## Rh3Cu2Zr3 in P-62m, no. 189
ML-DFT (r2SCAN) results
estimated E_gap with SO coupling: 0.00 eV

## IrY2Zr3 in Imma, no. 74
ML-DFT (r2SCAN) results
estimated E_gap with SO coupling: 0.00 eV

## CaSc5CuPt13 in P2
ML-DFT (r2SCAN) results
estimated E_gap with SO coupling: 0.00 eV

## Au2MgS2 in I-42d, no. 122
ML-r2SCAN+rVV10 results
estimated E_gap with SO coupling: 1.78 eV

## CaY2Te4 in C2/m, no. 12
ML-hybrid DFT (HSE06) results
estimated E_gap with SO coupling: 1.23 eV

## AlCuBaS3 in P-6, no. 174
ML-hybrid DFT (HSE06) results
estimated E_gap with SO coupling: 2.16 eV

## Sc4PtPd in P21/c, no. 14
ML-hybrid DFT (HSE06) results
estimated E_gap with SO coupling: 0.01 eV

## PdSc2O in C2/m, no. 12
ML-DFT (r2SCAN) results
estimated E_gap with SO coupling: 0.01 eV

## Bi2TeS5 in P21/m, no. 11
ML-HSE06+D3 results
estimated E_gap with SO coupling: 0.96 eV

## Sn2Ga2In3Te4Se4 in Cm, no. 8
ML-r2SCAN+rVV10 results
estimated E_gap with SO coupling: 0.01 eV

## VSc3O7 in Cmcm, no. 63
ML-hybrid DFT (HSE06) results
estimated E_gap with SO coupling: 2.80 eV

## Bi2SnGa in I4/mcm, no. 140
ML-hybrid DFT (HSE06) results
estimated E_gap with SO coupling: 0.00 eV